Estimated by a model fitted to DFT

[estimated r2SCAN+rVV10] P63/mmc Pr(0001) on P21/c Pt5Se4(001): work of separation = 2.85 J/m²
[estimated r2SCAN+rVV10] Pa-3 SrN2O6(100) on Pnma NaMgF3(101): work of separation = 0.66 J/m²
[estimated r2SCAN+rVV10] Ce(001) on ZrSiO4(101) (zircon structure) (remark: this method failed a lab check: a work of adhesion's change between two substrates): work of separation = 1.88 J/m²
[estimated r2SCAN+rVV10] R-3m AgScO2(01-12) on Pc Ag2ZnSiS4(010): work of separation = 0.87 J/m²
[estimated r2SCAN+rVV10] MoTe₂(001) [P2₁/m]/LiZn(100) [Fd3̄m] interface: work of separation = 0.82 J/m²
[estimated r2SCAN+rVV10] HoHg(100) [Pm3̄m]/Cu₂ZnSnSe₄(100) [I4̄] interface (remark: this method failed a lab check: work of separation): work of separation = 2.99 J/m²
[estimated r2SCAN+rVV10] CoSn(101̄0) [P6/mmm]/HoHg(100) [Pm3̄m] interface: work of separation = 3.12 J/m²
[estimated r2SCAN+rVV10] VTc(100) [Pm3̄m]/AgCd₂GaS₄(100) [Pmn2₁] interface (remark: this method failed a lab check: work of separation): work of separation = 2.89 J/m²
[estimated r2SCAN+rVV10] Im-3m Ta(111) on P63/mcm Nb5N6(0001): work of separation = 4.3 J/m²
[estimated r2SCAN+rVV10] BaTiO₃(112̄0) [R3m]/SrAu₂O₄(110) [I4₁/a] interface: work of separation = 1.5 J/m²
[estimated r2SCAN+rVV10] V₈N(110) [P4₂/mnm]/UO₃(100) [Pm3̄m] interface (remark: this method failed a lab check: work of separation): work of separation = 3.73 J/m²
[estimated r2SCAN+rVV10] I4/mcm CuAl2(101) on Fm-3m VN(100): work of separation = 1.58 J/m²
[estimated r2SCAN+rVV10] Ag(001) on B-ended VB2(0001) (aluminium diboride structure) (remark: this method has passed no lab check, and failed one on pairs that react): work of separation = 2.41 J/m²
[estimated r2SCAN+rVV10] Zr(101̄0) [P6₃/mmc]/LiGa(100) [Fd3̄m] interface: work of separation = 2.39 J/m²
[estimated r2SCAN+rVV10] Au(111) [Fm3̄m]/Cs(111) [Im3̄m] interface: work of separation = 0.98 J/m²
[estimated r2SCAN+rVV10] Mo(111) [Im3̄m]/RbYS₂(101̄4) [R3̄m] interface (remark: this method failed a lab check: work of separation): work of separation = 1.39 J/m²